Task: estimate the ML-HSE06 result for SiSb4S8 (F-43m, no. 216).
Answer: estimated energy band gap 1.56 eV

Q: What does ML-DD-r2SCANH with spin-orbit coupling give for HgGeF6 (P-1, no. 2)?
A: The estimated energy band gap is 7.16 eV.